# Neural-network predictions for known or invented materials

ML-r²SCAN run on Fe2ZrSi in P4/mmm finished: cohesive energy Ec = 5.19 eV atom⁻¹
ML-r2SCAN+rVV10 run on UH12C12I2N2O7 in P-1 finished: cohesive energy Ec = 4.99 eV atom⁻¹
ML-r²SCAN run on HfPt9Sn2 in P4/mmm finished: cohesive energy Ec = 6.00 eV atom⁻¹
ML-r²SCAN run on Y2Ni5Cu5 in R-3m finished: cohesive energy Ec = 4.47 eV atom⁻¹